# Approximate values from a learned model for possibly hypothetical materials (not simulated directly)

Ti3Mn9Br4O2 (P-3, no. 147)
functional: ML-DFT (r2SCAN)
bulk modulus: 30 GPa